Surrogate-model predictions

VSi$_2$(0001) with a La(001) overlayer / ML-r2SCAN+rVV10 (remark: this method has passed no lab check, and failed one on pairs that react) / work of separation W$_{sep}$: 2.6 J m⁻²